In0.6875Al0.3125As0.25Sb0.75/In0.125Al0.875As0.1875Sb0.8125 heterojunction, strained to InP (001) by ML-HSE06 + spin-orbit coupling (remark: this method failed a lab check) -> electron barrier from the first layer into the second 0.24 eV
cubic SrO(100)/hexagonal Ru2B3(10-11) interface by ML-r2SCAN+rVV10 (remark: this method failed a lab check) -> work of separation 1.58 J/m²
YB2 on AlGaAs2(110) by ML-r2SCAN -> interface energy 0.50 J/m²
orthorhombic ZnSiN2(100) on cubic antiperovskite Ca3PN(100) by ML-r2SCAN+rVV10 with HSE06 band edges -> valence offset (film less substrate) -2.52 eV
Sb (#225), Ru in dilute solid solution by ML-r2SCAN -> heat of solution from its element 0.62 eV
ZrCuAgTe3 (#97) by ML-r2SCAN -> bulk modulus 50.8 GPa
Ir(001) on BaO-ended BaSnO3(001) (cubic perovskite structure) by ML-r2SCAN+rVV10 with HSE06 band edges -> electron barrier -0.04 eV
AlCeBO5 (#55) by ML-r2SCAN -> mean lattice thermal conductivity with one isotope of each element at 300 K by the Boltzmann equation in r2SCAN 7.7 W/(m K)
amorphous Hf85La10Y5 oxide by ML-r2SCAN with HSE06's shift (remark: a learned potential made the glass; this method failed a lab check) -> predicted Tauc gap 5.50 eV
Pt4Pd3CoAl4 (#164) by ML-r2SCAN -> shear modulus 61 GPa
rutile RuO2(100)/fcc Ag(100) interface, coincidence cell 3 by ML-r2SCAN+rVV10 (remark: this method failed a lab check) -> work of separation 1.26 J/m²
MoSnTiO7 (#14) by ML-GW (G0W0 from r2SCAN) -> predicted band gap 3.40 eV
Ta2CdSr3O9 (01-12) surface (#164), from the bulk band edges by ML-HSE06 -> ionization energy 6.66 eV
C28H32CdO9 (#5), oxygen vacancy by ML-r2SCAN with HSE06 band edges (remark: further charges may be stable) -> transition level above valence band (+1/0) 1.03 eV
SrCaHfTiO6 (F-43m), (110) surface by ML-r2SCAN -> surface energy 1.33 J/m²
amorphous La74Si19Sc7 oxide by ML-HSE06 (remark: a learned potential made the glass) -> predicted gap with tail states 5.12 eV
CoSi2 on InGaP2(110) by ML-r2SCAN -> interface energy 1.42 J/m²
S3Pd (211) surface (#223) by ML-r2SCAN -> work function 5.26 eV
NiCaSiO4 (#62) by ML-HSE06 -> electronic permittivity 3.11
OsO2 on Ge(001) by ML-r2SCAN with HSE06 band edges (remark: this method failed a lab check) -> electron barrier 0.47 eV
Dy8Si5ON14 (#2) by ML-r2SCAN -> electron effective mass 1.86 electron masses
Ti36GaO18 (#156) by ML-r2SCAN -> predicted band gap 0.00 eV
Be on O-terminated diamond(110) by ML-r2SCAN with HSE06 band edges (remark: this method failed a lab check) -> electron barrier 2.66 eV
RbFeC2O6 (#146), at 300 K by ML-r2SCAN+U -> isotopically pure lattice thermal conductivity 2.02 W/(m K)
amorphous C83H10Mo7 at 3.136 g/cm³ by ML-r2SCAN+rVV10 (remark: a learned potential made the glass) -> formation energy 0.54 eV/atom
Sc4HfSiO20As4 (#8) by ML-r2SCAN -> electron effective mass 1.92 electron masses
zircon-type HfSiO4(100) on tetragonal BaMoO4(101) by ML-r2SCAN+rVV10 with HSE06 band edges -> valence offset (film less substrate) 0.04 eV
CaGa8HgSb8Se2 (Fmm2), Se vacancy by ML-r2SCAN+rVV10 with HSE06 band edges (remark: further charges may be stable) -> transition level above valence band (0/-1) 0.51 eV
Ni4Ge3Te (001) surface (#25) by ML-r2SCAN -> surface energy 0.66 J/m²
AlxGa1−xN (x = 0.375)/InxAl1−xN (x = 0.0625) heterojunction, strained to Al0.1875Ga0.8125N (0001) by ML-HSE06 + spin-orbit coupling (remark: this method failed a lab check) -> electron barrier from the first layer into the second 0.55 eV
Ba5Ra3Cr5Fe2O20 (P-1) by ML-r2SCAN+U (remark: without LO-TO splitting) -> highest zone-center phonon 720 cm⁻¹
InV2C (#194), vacancy-mediated indium self-diffusion, path: the easiest by ML-r2SCAN on a learned potential's paths -> migration barrier 0.60 eV